{"compound": "Ba₄BiSbO₈", "space_group": "Cmmm", "method": "ML-r2SCAN", "CBM effective mass [m0]": 0.57}
{"compound": "SnF₄", "space_group": "P4₂/m", "method": "ML-r2SCAN", "CBM effective mass [m0]": 0.54}
{"compound": "Tl₂Bi₄Se₃S₂O₁₉", "space_group": "C2/c", "method": "ML-r2SCAN+rVV10", "CBM effective mass [m0]": 1.43}
{"compound": "MnPaCl₆", "space_group": "P3̄1m", "method": "ML-r2SCAN+U+rVV10", "CBM effective mass [m0]": 9.0}
{"compound": "Cs4CaPuMnI6Br6", "space_group": "P1", "method": "ML-r2SCAN+U+rVV10", "CBM effective mass [m0]": 25.2}
{"compound": "Cs₅Nb₂Se₄Cl₉", "space_group": "Immm", "method": "ML-r2SCAN+rVV10", "CBM effective mass [m0]": 4.3}
{"compound": "Li₆Dy₂ZnH₄S₅", "space_group": "P1̄", "method": "ML-r2SCAN+rVV10", "CBM effective mass [m0]": 0.87}
{"compound": "Y₂VSO₆", "space_group": "P3", "method": "ML-r2SCAN+U", "CBM effective mass [m0]": 3.0}